Within ML-r2SCAN, Mn2TiC2 [P-3m1] is found to have an ω_p of 3.59 eV.

ScSi3Zr2 [P-62m] was studied in ML-r2SCAN, where its ω_p equals 3.10 eV.

Within ML-r2SCAN, ZnNi9Sc2 [P4/mmm] is found to have an ω_p of 3.36 eV.

In2Y2O [P4/mmm] was studied in ML-r2SCAN, where its ω_p equals 4.08 eV.